Surrogate-model predictions

compound; symmetry; system; functional; remark; result
SiC; F-43m; Ni migration by the interstitial mechanism, 3C, charge +2; surrogate r2SCAN meta-GGA; -; migration barrier 2.79 eV
baddeleyite (zirconium dioxide); -; (La(Zr)–Be(Zr)) defect complex; ML-HSE06 hybrid DFT; shallow levels aren't counted; transition level above valence band (0/-1) 1.01 eV